# Estimates from a network trained on simulations for possibly hypothetical materials

Task: estimate the ML-r2SCAN+rVV10 and r2SCAN result for Cs2SiAs2 (space group Ibam).
Answer: highest polar longitudinal frequency 397 cm-1

Q: What does ML-r2SCAN+rVV10 and r2SCAN give for Mg2HfO4 (space group P4122)?
A: The highest polar longitudinal frequency is 737 cm-1.

Q: What does ML-r2SCAN and r2SCAN+rVV10 give for Mg₄GeTe₅ (space group R-3m, #166)?
A: The highest polar longitudinal frequency is 253 cm-1.

Task: estimate the ML-r2SCAN+U and HSE06 result for Ba₄Hf₂Mn₄Pb₂O₁₇ (space group P2₁/c, #14).
Answer: highest polar longitudinal frequency 768 cm-1

Q: What does ML-DFT-r2SCAN give for LiAlSi4O10 (space group P2/c)?
A: The highest polar longitudinal frequency is 1305 cm-1.

Q: What does ML-r2SCAN and r2SCAN+rVV10 give for Sr₃LuTe₂BrO₃F₂ (space group Pmm2, #25)?
A: The highest polar longitudinal frequency is 617 cm-1.

Q: What does ML-DFT-r2SCAN give for NaTaS₂ (space group P6₃/mmc, #194)?
A: The highest polar longitudinal frequency is 389 cm-1.

Task: estimate the ML-DFT-r2SCAN result for Ba₆B₂SbAsO₆ (space group P2₁2₁2₁, #19).
Answer: highest polar longitudinal frequency 1280 cm-1

Task: estimate the ML-DFT-r2SCAN result for HfSnO4 (space group I41md).
Answer: highest polar longitudinal frequency 756 cm-1

Q: What does ML-r2SCAN+U and HSE06 give for MgGa2VO6 (space group P1)?
A: The highest polar longitudinal frequency is 793 cm-1.

Q: What does ML-DFT-r2SCAN give for Na₉TiP₃S₁₂ (space group P3, #143)?
A: The highest polar longitudinal frequency is 582 cm-1.

Q: What does ML-DFT-r2SCAN give for BaAu₂F₈ (space group I422, #97)?
A: The highest polar longitudinal frequency is 633 cm-1.